Surrogate-model predictions

XeF₃ (111̄) on top of MgO (100)
functional: estimated r²SCAN+rVV10
interface separation energy: 0.94 J/m²

Ar (100) on top of CuGaS₂ (110)
functional: estimated r²SCAN+rVV10
interface separation energy: 0.15 J/m²